Properties predicted by machine learning.

We ran an ML model of a dielectric-dependent hybrid+SOC on a KTaₓNb₁₋ₓO₃ (x = 0.5)/SrHfO₃ heterostructure on LaScO₃(001) (remark: this method failed a lab check) and found that its VBO (KTa₀.₅Nb₀.₅O₃ − SrHfO₃) is 0.51 eV.
When a TiFe contact to GaN(0001) is calculated with ML-DFT (r2SCAN), the specific interfacial energy is 1.21 J m-2.
When a-Ga₁₄Ge₂₇Te₁₆S₄₃ (at.%) is calculated with ML-r2SCAN+D3 (remark: a learned potential made the glass), the estimated band gap E_g excluding band-tail states is 1.57 eV.
We ran ML-DFT (r2SCAN) on a ZrVSi contact to GaSb(100) and found that its specific interfacial energy is 0.44 J m-2.
We ran ML-r2SCAN+rVV10 with HSE06 band edges on orthorhombic La₂TiO₅(001) covered by tetragonal TlInTe₂(100) and found that its VBO (TlInTe₂ − La₂TiO₅) is 1.64 eV.
When CuHgBeGaTe₄ (space group Cc) is calculated with ML-DFT (r2SCAN), the effective mass of holes is 0.44 m_e.
When GdNdH₂O₂ (space group I4̄2d) is calculated with ML-DFT (r2SCAN), the enthalpy of formation is -2.40 eV/atom.
When a-(HfO₂)₀.₆₀₁(Sc₂O₃)₀.₁₇₂(SiO₂)₀.₁₇₂(La₂O₃)₀.₀₅₅ is calculated with ML-DFT (r2SCAN) (remark: a learned potential made the glass), the low-frequency dielectric constant is 17.4.
We ran ML-r2SCAN+rVV10 with HSE06 band edges on hexagonal WSe₂(0001) covered by cubic SiGe(110) and found that its VBO (SiGe − WSe₂) is 0.22 eV.
When a β-(InₓGa₁₋ₓ)₂O₃ (x = 0.125)/β-AlₓIn₁₋ₓGaO₃ (x = 0.5) heterostructure on β-AlGaO₃(001) is calculated with an ML model of a dielectric-dependent hybrid+SOC (remark: this method failed a lab check), the VBO (β-In₀.₂₅Ga₁.₇₅O₃ − β-Al₀.₅In₀.₅GaO₃) is -0.25 eV.
We ran ML-r2SCAN+rVV10 on Li₄Lu₂ZnSnTe₈ (space group P2₁/c) and found that its average electron effective mass is 0.44 m_e.
We ran ML-r2SCAN+U on YNi₄In₃O₁₄ (space group R3̄m) and found that its mean linear CTE at room temperature is 7.6 ppm/°C.